{"formula": "LiSb(BO₃)₂", "sg": "No. 14", "xc": "ML-r²SCAN", "estimated VBM–CBM gap [eV]": 4.34}
{"formula": "Au₂TaO₃", "sg": "No. 19", "xc": "ML-r²SCAN", "estimated VBM–CBM gap [eV]": 0.11}
{"formula": "Cs₃Te₄RhAu₂", "sg": "No. 166", "xc": "ML-r2SCAN+rVV10", "estimated VBM–CBM gap [eV]": 0.52}
{"formula": "Mn2GaPuO6", "sg": "P21/c", "xc": "ML-r2SCAN+U", "estimated VBM–CBM gap [eV]": 0.91}
{"formula": "La₈B₂Pd₁₁", "sg": "No. 1", "xc": "ML-r²SCAN", "estimated VBM–CBM gap [eV]": 0.00}
{"formula": "Ca₂LaScCo₂Ge₆Os", "sg": "No. 164", "xc": "ML-r²SCAN", "estimated VBM–CBM gap [eV]": 0.00}
{"formula": "NaLiHfBr₆", "sg": "No. 163", "xc": "ML-r2SCAN+rVV10", "estimated VBM–CBM gap [eV]": 3.64}
{"formula": "K₄CuIn₅Se₁₀", "sg": "No. 2", "xc": "ML-r2SCANh", "estimated VBM–CBM gap [eV]": 2.12}
{"formula": "In₂CrF₆", "sg": "No. 2", "xc": "ML-r2SCAN+U", "estimated VBM–CBM gap [eV]": 1.49}
{"formula": "La₂VFe₂Si₄C", "sg": "No. 44", "xc": "ML-r²SCAN", "estimated VBM–CBM gap [eV]": 0.00}
{"formula": "Y₈N₇", "sg": "No. 212", "xc": "ML-r²SCAN", "estimated VBM–CBM gap [eV]": 0.00}
{"formula": "LaPu3CdAg3Br4", "sg": "P-3m1", "xc": "ML-r2SCAN+rVV10", "estimated VBM–CBM gap [eV]": 0.00}